Machine-learning estimates, not calculations

According to ML-predicted r²SCAN+rVV10, cubic LuN(100) on top of orthorhombic Y3TaO7(010) has a separation work of 0.8 J/m^2.